Estimates, from a fitted model

ML-estimated heat of formation [eV/atom]
samarium hydride (SmH3) | -0.61
GeV2O6 | -2.32
gallium oxide (GaO) | -1.99
Ba2Bi (I4/mmm) | -0.93
silver phosphide (AgP) | -0.02
rubidium phosphide (Rb4P3) | -0.54
potassium carbide (KC2) | 0.05
scandium fluoride (ScF2) | -3.69
CsTl3 intermetallic | -0.18
lithium strontium nitride (LiSrN) | -0.60
potassium copper oxide (K2Cu3O4) | -1.14
Cr3Ge2F17 | -2.77
beryllium germanide (Be2Ge) | -0.09
PO2 | -2.17
Zn2C6 | 0.44
SrH4Br2O2 (C2/c, no. 15) | -1.55
cesium gadolinium silver chloride (Cs2GdAgCl6) | -2.17
LaAlPd4 intermetallic | -0.85
scandium silicide (ScSi3) | -0.39
HfCo3 | -0.31
beryllium chromium oxide (BeCrO4) | -2.07
HfV2CoSO11 | -2.33
Sc5O3 (P63/mcm) | -2.50
HoCrCuO4 | -2.53